# Properties predicted by machine learning (not first-principles results)

compound	space group	method	bulk modulus [GPa]
HfZrGe2Bi6	Cm	ML-r2SCAN meta-GGA	39.2
Ti₂CuAl	P4/mmm, no. 123	ML-r2SCAN meta-GGA	127
LiY₄B₆	P-6m2, no. 187	ML-r2SCAN meta-GGA	86
Ca2Ir2InGa3	Cm	ML-r2SCAN meta-GGA	72